LaN4PZn2 [P-1]
functional: ML-r2SCAN+rVV10
mean electron mass: 0.65 electron masses

Ag2Ba6PdRh [P21/c]
functional: ML-r2SCAN
estimated band gap: 0.00 eV

CrO18SbSc3Se3Ta9 [P21/c]
functional: ML-r2SCAN+rVV10
mean electron mass: 4.7 electron masses

Ga2In2O11V2 [C2]
functional: ML-r2SCAN+rVV10
hole mass: 4.5 m_e

Cd4In2O7 [P63/mmc]
functional: ML-r2SCAN
electronic permittivity: 5.10

rhombohedral RbTbSe2 (10-14) on top of tetragonal PtS (100)
functional: ML-r2SCAN+rVV10 with HSE06 band edges
remark: 4f levels left out
valence offset (film less substrate): -0.64 eV

amorphous 33.3Al2O3·36SiO2·30.7HfO2
functional: ML-r2SCAN+rVV10
remark: a learned potential made the glass
Young's modulus: 121 GPa

FrInS2 [Fd-3m]
functional: ML-r2SCAN
energy of formation: -1.05 eV per atom

P42/nmc Nb4O5(100) on Pm-3m SrMnO3(111)
functional: ML-r2SCAN+rVV10 with HSE06 band edges
remark: this method failed a lab check
electron barrier: 0.12 eV

CuMgSc [Pnma]
functional: ML-r2SCAN
estimated band gap: 0.00 eV

monolayer α-In2Se3 (octahedral In down) in contact with Ir (110)
functional: ML-r2SCAN+rVV10 with HSE06 band edges
remark: this method failed a lab check
electron barrier: -0.27 eV

YGa6 contact on GaAs (001)
functional: ML-r2SCAN
interface energy: 0.13 J/m²